# A fitted model's guesses for materials that may not exist (not first-principles results)

When Sr21Ca3Zr4O32 in R3 is calculated with ML-r2SCAN+rVV10, the Young's modulus is 151 GPa.

When NiPdMg₂ in Fm3̄m, no. 225 is calculated with ML-DFT (r2SCAN), the sunlight absorbed by an opaque piece is 30.7 %.

When Mg₂IrBi₅ in Cmcm, no. 63 is calculated with ML-r2SCAN+rVV10, the unscreened plasma energy of free electrons is 3.18 eV.

We ran ML-hybrid DFT (HSE06) on CuBe₂AlS₄ in I4̄, no. 82 and found that its predicted least direct gap is 3.52 eV.

When BaCrO₃ in Pm3̄m, no. 221 is calculated with ML-r2SCAN+U, the mean phonon frequency is 304 cm-1.

When AsB₃S₆ in Pca2₁, no. 29 is calculated with ML-DFT (r2SCAN), the isochoric specific heat at 298 K is 0.626 J/(g K).

We ran ML-DFT (r2SCAN) on KBiP₂S₆ in P2₁, no. 4 and found that its predicted least direct gap slope with log volume is 0.51 eV.

When a neutral O vacancy in Nb4WO13 in P-421m is calculated with ML-DFT (r2SCAN), the change of the net moment by a vacancy is 0.014 μB.

When MnTiPbO6 in P42nm (at 300 K) is calculated with ML-r2SCAN+U, the median free path (heat carriers) is 53 nm.

When Ra4TlZnInIr in C2 is calculated with ML-r2SCAN+rVV10, the log moment slope with log volume is 0.52.

When Sc₈Ru₂Sn in Imm2, no. 44 is calculated with ML-DFT (r2SCAN), the formation energy with spin-orbit coupling is -0.44 eV/atom.

We ran ML-DFT (r2SCAN) on Ca4V3 in R-3m and found that its wavelength (dip in reflectance) is 529 nm.

When Cs₂K₂NaSnWO₃F₉ in R3m, no. 160 is calculated with ML-DFT (r2SCAN), the magnetic moment is 0.000 μB per atom.

When Zr₅Mg₃ in P4/mmm, no. 123 is calculated with ML-DFT (r2SCAN) (remark: probably metallic, and in good metals electrons carry most of the heat), the minimum lattice thermal conductivity is 0.678 W/(m K).

We ran ML-DFT (r2SCAN) on v_N (q = 0) in MgHf₄N₅ in R3̄m, no. 166 and found that its change of the net moment by a vacancy is -0.001 μB.

When the Ir (001)–X1 oxyorthosilicate-structured La₂SiO₅ (100) interface is calculated with ML-r2SCAN+rVV10 (remark: this method failed a lab check), the work of adhesion (at most twice the metal's surface energy) is 1.40 J/m².

When Sr₃As₄O in P2₁/c, no. 14 is calculated with ML-r2SCAN+SOC, the conduction spin splitting coefficient α is 0.0000 eV Å.

We ran ML-DFT (r2SCAN) on Sc₃HfZrCN₄ in I4mm, no. 107 and found that its density is 6.65 g/cm³.

We ran ML-r2SCAN+rVV10 with HSE06 band edges on a cesium-on-zinc antisite in monoclinic ordered Cs2.4K1.6Zn0.6Hg0.4As2 in #9 (in the growth that favours it most) (remark: further charges may be stable) and found that its formation energy with Fermi level at valence band top (charge -1) is 2.32 eV.

When CaTa2O6 in P4/mmm (at 300 K) is calculated with ML-DFT (r2SCAN), the tunnelling percent of conductivity is 9.9.

We ran ML-DFT (r2SCAN) on LiCuNi₂₄Rh₁₃S₁₃ in R3̄, no. 148 and found that its size of the spin polarisation at Fermi level is 13.0 %.

We ran ML-r2SCAN+rVV10 on H₂₇C₂₇SCl₂O₆ in P1̄, no. 2 and found that its distance to the next valence band is 0.576 eV.

When Mo₂PdSn in P4/mmm, no. 123 is calculated with ML-DFT (r2SCAN), the highest plasma frequency is 5.55 eV.

We ran ML-r2SCAN with HSE06 band edges on F_O in BaO in Fm3̄m, no. 225 (Δμ at the growth limit of lowest defect ΔHf) (remark: further charges may be stable) and found that its formation energy with Fermi level at valence band top (charge +1) is -3.04 eV.